# A fitted model's guesses for real and hypothetical materials (not calculations)

When a (101)-oriented surface of monoclinic Rb2Al2P2O (C2/m, monoclinic) (from the bulk band edges) is calculated with ML-DFT-HSE06, the ionization potential is 4.18 eV.

When tetragonal InOCl (P4/nmm, tetragonal) is calculated with ML-r2SCAN+rVV10, the mean lattice thermal conductivity with one isotope of each element at 300 K by the Boltzmann equation in r2SCAN is 6.1 W/(m K).

When Ti2Nb10Zn6B5Ir15 (P4/nmm) is calculated with ML-DFT-r2SCAN, the plasma frequency is 3.01 eV.

We ran ML-r2SCAN+rVV10 with HSE06 band edges on a film of Ti2AlC(0001) on zinc aluminum selenide (100) (remark: this method failed a lab check) and found that its electron barrier is 1.70 eV.

We ran ML-DFT-r2SCAN on Sn solute in Rh at 450 K and found that its free energy of segregation to grain boundaries is -0.56 eV.

We ran ML-r2SCAN+rVV10 on amorphous Si17.5Sc14.3Na7.9O60.3 (remark: a learned potential made the glass) and found that its density is 2.86 g/cm³.

We ran ML-DFT-r2SCAN on rhombohedral YScP2 (R-3m, rhombohedral) and found that its predicted band gap is 0.00 eV.

When orthorhombic Cu3Re3Te2O16 (Pnma, orthorhombic) is calculated with ML-DFT-HSE06, the predicted band gap is 2.32 eV.

We ran ML-DFT-HSE06 on monoclinic BiSb(PO4)2 (P2_1/m, monoclinic) and found that its electronic permittivity is 3.43.

We ran ML-DFT-r2SCAN on cubic HoMg2Tl (Fm-3m, cubic) and found that its shear modulus is 25.9 GPa.

We ran ML-DFT-r2SCAN on CaMgSc6O10 (P1) and found that its predicted band gap is 0.00 eV.

We ran ML-DFT-r2SCAN on Ti9Ga3N11 (P-6m2) and found that its formation energy is -1.56 eV/atom.

We ran ML-r2SCAN+rVV10 on Ca16HfTi3P8Se12 (P-1) and found that its predicted band gap is 0.58 eV.

We ran ML-DFT-r2SCAN on tetragonal LuBiO4 (I4_1/a, tetragonal) and found that its predicted band gap is 1.16 eV.

We ran ML-r2SCAN+rVV10 on CuAu(101) on sodium tantalate (010) (remark: this method failed a lab check) and found that its work of separation is 0.59 J/m².

When tantalum(110) on lanthanum oxyorthosilicate (−101) is calculated with ML-r2SCAN+rVV10 with HSE06 band edges, the electron barrier is 2.02 eV.

We ran ML-r2SCAN+rVV10 on amorphous Ta17.13Y14.83Ti0.99O67.05 (remark: a learned potential made the glass) and found that its density is 6.91 g/cm³.

We ran ML-r2SCAN+rVV10 on orthorhombic Cu4S (Pmn2_1, orthorhombic) and found that its formation energy is -0.05 eV/atom.

When orthorhombic Na3MoN3 (Cmc2_1, orthorhombic) is calculated with ML-DFT-r2SCAN, the static dielectric constant is 10.0.

We ran ML-r2SCAN+rVV10 on nickel monoaluminide (110) on Mo-terminated strontium molybdate(IV) (001) (remark: this method failed a lab check) and found that its work of separation is 1.96 J/m².

We ran ML-DFT-r2SCAN on largely disordered W3Ba/a-HfO2 (remark: a learned potential made the glass) and found that its unrelaxed work of separation is 2.84 J/m².

When the point defect Vac_Bi⁰ in monoclinic Bi2WO7 (C2, monoclinic) (Bi-rich limit) is calculated with ML-r2SCAN+rVV10, the formation energy is 6.04 eV.

We ran ML-r2SCAN+rVV10 on tetragonal CsKCa2Bi2 (P4mm, tetragonal) and found that its hole mass is 2.90 m_e.

We ran ML-r2SCAN+rVV10 on VTe3As6RhPb (C2/m) and found that its plasma frequency is 1.54 eV.